Surrogate-model predictions

According to ML-estimated r²SCAN+rVV10, the hexagonal AuSn (0001)/trigonal HfSe2 (0001) interface (remark: this method failed a lab check: work of separation) has a work of separation of 0.55 J/m².
At the ML-estimated r²SCAN+rVV10 level, Ce (001) on a HfO2 (111) (baddeleyite structure) substrate (remark: this method failed a lab check: a work of adhesion's change between two substrates) shows a work of separation of 1.82 J/m².
At the ML-estimated r²SCAN+rVV10 level, P63/mmc WS2(0001) on P-31m SrSb2O6(11-20) shows a work of separation of 0.36 J/m².
According to ML-estimated r²SCAN+rVV10, the fcc Al (100)/sillenite Bi12GeO20 (110) interface (remark: this method failed a lab check: work of separation) has a work of separation of 1.55 J/m².
According to ML-estimated r²SCAN+rVV10, Pb (111) on a N-terminated Ta2N (−12−11) (ε-Fe2N structure) substrate (remark: this method has passed no lab check, and failed one on pairs that react) has a work of separation of 1.53 J/m².
According to ML-estimated r²SCAN+rVV10, the cubic LaRu2 (110)/B2 VTc (100) interface has a work of separation of 5.11 J/m².
At the ML-estimated r²SCAN+rVV10 level, P63/mmc La(0001) on Fm-3m KCl(100) (remark: this method failed a lab check: work of separation) shows a work of separation of 0.38 J/m².
At the ML-estimated r²SCAN+rVV10 level, Cmcm V2B3(010) on P42/ncm AuBr(001) (remark: this method failed a lab check: work of separation) shows a work of separation of 1.26 J/m².
According to ML-estimated r²SCAN+rVV10, Mo (110) on a NiGe (111) (MnP structure) substrate (remark: this method has passed no lab check, and failed one on pairs that react) has a work of separation of 4.13 J/m².
According to ML-estimated r²SCAN+rVV10, the monoclinic ZnWO4 (110)/hexagonal ScAl3C3 (0001) interface has a work of separation of 2.88 J/m².
According to ML-estimated r²SCAN+rVV10, the cubic LaNi2 (110)/cubic V3Sn (100) interface has a work of separation of 3.34 J/m².
At the ML-estimated r²SCAN+rVV10 level, the fcc Ag (100)/tetragonal Cs2HgO2 (001) interface (remark: this method failed a lab check: work of separation) shows a work of separation of 0.36 J/m².
At the ML-estimated r²SCAN+rVV10 level, the cubic LaSe (100)/hexagonal NbN (10-10) interface shows a work of separation of 2.12 J/m².
According to ML-estimated r²SCAN+rVV10, the C40 NbGe2 (0001)/γ′-Cu3Al (001) interface has a work of separation of 3.19 J/m².
According to ML-estimated r²SCAN+rVV10, the trigonal Ti6O (10-10)/monoclinic La2Si2O7 (001) interface (remark: this method failed a lab check: work of separation) has a work of separation of 1.84 J/m².
At the ML-estimated r²SCAN+rVV10 level, the hexagonal Mg (0001)/rhombohedral RbLuS2 (0001) interface (remark: this method failed a lab check: work of separation) shows a work of separation of 0.23 J/m².